Properties predicted by machine learning for materials that may not exist (not first-principles results):

[ML-r2SCAN+rVV10] BAs(111)A [F-43m]/Hf₂Si(101) [I4/mcm] stack (remark: this method failed a lab check): W_sep = 3.4 J m-2